Estimates, from a fitted model

For each compound: ML-estimated band gap [eV]; ML-estimated thermal conductivity κ [W m⁻¹ K⁻¹]; ML-estimated highest phonon frequency [cm⁻¹]; ML-estimated fusion temperature [K]
HfH8I0.06N2Cl5.94: 4.6, 1.2, 2438, 530
Ga2CdSiS6: 3.4, 1.4, 544, 1300
Ba5In4Te1.2Se2.8S7: 2.3, 0.62, 361, 1300
AlEuLa3O7: 2.7, 2.3, 717, 2200
RbGeBiS3.94O0.06 (P21/c): 2.0, 0.60, 474, 910
K2.97Na0.03Ta2Ag3Se8: 2.1, 0.61, 278, 980
Na2ReF9 (P-62m): 3.6, 1.2, 716, 490
Na3Mn2Sb0.95S0.05O6: 2.7, 2.5, 632, 1500